Estimates, from a fitted model

Columns: ML-estimated elastic constant c11 [GPa]; ML-estimated average atomic volume [Å³/atom]; ML-estimated formation enthalpy [eV/atom]; ML-estimated coefficient of linear thermal expansion [×10⁻⁶ K⁻¹]; ML-estimated total thermal conductivity [W/(m K)]
Zn4TeS3: 99 22 -0.9 7.7 5.6
GdRu$_{4}$Sb$_{12}$: 175 23 -0.35 10.2 2.6
Au$_{7}$Rb$_{4}$Si$_{2}$ (R-3m, no. 166): 62 27 -0.33 26.6 14
Be$_{2}$O$_{4}$Sn: 323 9.4 -2.6 6.2 14